Learned estimates of DFT results for known or invented materials.

[ML-r2SCAN+rVV10 shifted to the HSE06 gap] AlInPoSe2S2 (P-1, #2): refractive index n in the crystallographic c direction at λ = 589 nm = 3.17
[ML-r2SCAN] Ba2Ag4ZnSi3 (P-4m2, #115): unscreened Drude plasma frequency ħω_p = 4.28 eV
[ML-r2SCAN+U] UPO4 (I41md, #109): maximum magnetic moment on an individual atom = 2.29 Bohr magnetons
[ML-r2SCAN] Ti2CdSiRh2Se10 (P3m1, #156): longitudinal speed of sound = 3.42 km/s
[ML-r2SCAN+rVV10] CsAcCdSe3 (Cmcm, #63), at T = 300 K: heat-capacity-weighted anharmonic linewidth-to-frequency ratio in percent = 2.44
[ML-r2SCAN+rVV10] Ca9Sb2Te6 (P-31m, #162): energy of cohesion = 4.01 eV atom⁻¹
[ML-HSE06] Na8Mn5NiO7F10 (P-1, #2): mean atomic volume = 11.6 Å³ per atom
[ML-r2SCAN] Mg2ZnOS2 (Cmc21), at 300 K: c-axis phonon thermal conductivity kph = 13.1 W m-1 K-1
[ML-r2SCAN] Ta2Ru5P (Pbam, #55): volume-specific absorption cross-section σ_abs/V of a small sphere in H₂O (400–700 nm) = 6.12 μm²/μm³
[ML-r2SCAN] Mg3RuGa5 (P-62m, #189): interband ε2 at 5 eV = 6.50
[ML-r2SCAN] U2Zn5Sn (Cmcm, #63): DOS at EF = 0.498 per eV per atom
[ML-r2SCAN+U shifted to the HSE06 gap] K6MnCl8 (Fm-3m, #225): ideal PCE at 0.5 μm absorber thickness (direct transitions only) = 0.0 %
[ML-r2SCAN+U+rVV10 shifted to the HSE06 gap] Rb3SiCl4F2 (I4/mmm): direct absorption onset at α = 10 μm⁻¹ = 5.28 eV
[ML-r2SCAN+rVV10 shifted to the HSE06 gap] BaRbBr3 (C2/m, #12): direct absorption onset at α = 10 μm⁻¹ = 6.27 eV
[ML-r2SCAN shifted to the HSE06 gap] BiLaV2O8 (P-3m1, #164): refractive index n in the crystallographic c direction at λ = 589 nm = 2.16
[ML-r2SCAN] Mg4HfN4 (P-1, #2), (10-1)-oriented surface: ESS − EV (filled surface states) = 0.296 eV
[ML-r2SCAN] Rb2Tl2RuO6 (C2/m, #12): magnon bandwidth = 95 meV
[ML-r2SCAN+rVV10] CaZnBi2 (I4/mmm, #139): SOC-corrected formation energy = -0.43 eV atom⁻¹
[ML-r2SCAN] Sr2Ca6Hf3Si9S32 (P63mc, #186), at T = 300 K: upper cut-off frequency enclosing 90% of the integrated spectral thermal conductivity κ(ω) = 121 1/cm
[ML-r2SCAN] Zr3SiC2 (P63/mmc, #194): ρ × λ (worst axis) = 17.9 ×10⁻¹⁶ Ω m²
[ML-r2SCAN+rVV10 and r2SCAN] Tl2TiO3 (P21/m, #11): Eb (hole polaron) = 110 meV
[ML-r2SCAN] Mg5Ag4Bi (P4/mmm, #123): shear-wave speed cs = 1.63 km/s
[ML-r2SCAN] SrSc2InGa2 (P-3m1, #164): minimum plasma frequency = 2.02 eV
[ML-r2SCAN] CaNbC (Pmmn, #59): interband ε2 at 1.25 eV = 18.6